## ZrSiS/1L-ZrS$_3$ junction
ML-r²SCAN+rVV10 with HSE06 band edges results
remark: this method failed a lab check
n-SBH: 0.2 eV

## Ca2MgS3 (Immm)
ML-r²SCAN results
remark: without LO-TO splitting
highest Γ-point phonon frequency: 291 cm⁻¹